orthorhombic Ta2CaO6 [No. 60], temperature: 300 K; ML-DFT-r2SCAN; lattice thermal conductivity κ_l in the absence of isotopic disorder: 5 W/(m K)
tetragonal GaCd2CuS4 [No. 82]; ML-DFT-r2SCAN; isotopically pure average lattice thermal conductivity at 300 K (r2SCAN, BTE): 6 W/(m K)
orthorhombic SnTiTe3 [No. 62], temperature: 300 K; ML-r2SCAN+rVV10; lattice thermal conductivity κ_l in the absence of isotopic disorder: 0.9 W/(m K)
rhombohedral ordered Hg0.5Mg0.5Te [No. 160]; ML-r2SCAN+rVV10; isotopically pure average lattice thermal conductivity at 300 K (r2SCAN, BTE): 1.5 W/(m K)